BeIrAs in P4/nmm by ML-r²SCAN → second-order elastic constant C11 263 GPa
Cr6GaTi5N12 in P4mm, neutral vacant N site by ML-r²SCAN → ΔM_tot per vacancy 0.193 μB
TiPbO4 in I4_1md, vacant O site, in the growth that favours it most by ML-r2SCAN with HSE06 band edges (remark: further charges may be stable) → ΔEf(q = +2) with the Fermi energy at the VBM -2.56 eV
U3Mg4K4AsN9 in P2_1/m by ML-r2SCAN shifted to the HSE06 gap+SOC → direct-transition absorption coefficient α(589 nm) 3.6 per μm
Al2Ni3Si3 in Pmmn by ML-r²SCAN → hydrostatic bulk modulus 162 GPa
La3Sb4RuPb4O4 in I4/mmm by ML-r²SCAN → DOS at the Fermi level 0.227 per eV per atom
Ca2GaP4 in I4/mmm by ML-r²SCAN → imaginary part of the interband dielectric function at 1 eV 7.1
Y3B2W9 in P-3 by ML-r²SCAN → imaginary part of the interband dielectric function at 1 eV 42.9